Output of a DFT surrogate.

amorphous As42Ge9Se49; ML-r2SCAN+D3 (remark: a learned potential made the glass); predicted bandgap without tail states 1.64 eV